Wherever a method is named below, the value is a machine-learned estimate of what it would give, not a calculation or measurement. Some random noise has been added.

Going by surrogate HSE06, the pair dissociation energy (energy needed to split the neutral pair into isolated neutral defects) for the defect formed when the Mo monovacancy captures a single Ni adatom in monolayer MoTe2 should be 2.74 eV.
Evaluating the relaxed separation work (lower of the values for leaving the impurity on the film or on the substrate) for the In(101)/B-ended aluminium diboride-type TaB2(0001) junction incorporating Ti impurities at 2.7e14 cm⁻² (remark: this method has passed no lab check, and failed one on pairs that react) with surrogate r2SCAN+rVV10 gives 2.3 J/m2.
For TiO2 (I41/amd) with the Ru interstitial sitting right next to one Sc atom in an interstitial position, surrogate HSE06 gives the pair binding energy (neutral charge states, negative if unbound) as 0.3 eV.
If you need the pairwise binding energy for the nearest-neighbour configuration of a single Ta interstitial and Se at a site normally held by N in BN (F-43m) (remark: all defects neutral), surrogate HSE06 gives about 0.5 eV.
With exchange and correlation described by surrogate r2SCAN, the work of separation (relaxed separated slabs minus the joined interface, per unit area, with the impurity on its preferred side) for the interface between Al(111) and rock salt-type LiF(001) containing C at 12.7 atoms per nm² (remark: not checked against measurements) is about 0.07 J/m2.
Density functional theory with surrogate r2SCAN puts the energy of segregation (dopant at the optimal interface site minus dopant in the semiconductor) for the Li_i defect at the interface of Si(111) with an overlayer of Mg2La (remark: an idealized interface) at -0.6 eV.
Our surrogate HSE06 estimate of the neutral complex binding energy for the 1NN complex of substitutional Ba on the Si site with an interstitial Na atom in hafnon, HfSiO4 is 6.8 eV.
For a system consisting of the vacancy-dopant cluster Ga2Mg2V in silicon, the surrogate HSE06 cluster binding energy (isolated neutral vacancy and dopants minus the neutral cluster) is about 6.19 eV.
Going by surrogate r2SCAN, the impurity-modified work of separation for the interface between Cu(111) and anti-CdI2-type Ta2C(01-12) containing C at a coverage of 3/4 ML (remark: not checked against measurements) should be 2.5 J/m2.
Next is substitutional Ga on the Ge site at the interface between Ag and Ge(110) (remark: an idealized interface), where surrogate r2SCAN puts the interfacial segregation energy (energy at the preferred interface site, taking the semiconductor interior as zero) at about -0.2 eV.
If you need the best-site segregation energy for the Mn_i defect located at the Ge(111)/TiAl3 boundary (remark: an idealized interface), surrogate r2SCAN gives -2.2 eV.
Note that the surrogate HSE06 association energy (energy released on pairing, with all species neutral) for the nearest-neighbour configuration of one O atom in place of a host F atom and Sc on the Ca sublattice in CaF2 is 5.3 eV.
Next is a vacant site bordered by two Be in substitutional positions in germanium with one O atom in an interstitial position attached (remark: all defects neutral), where surrogate HSE06 puts the incremental interstitial binding energy at about 3.06 eV.
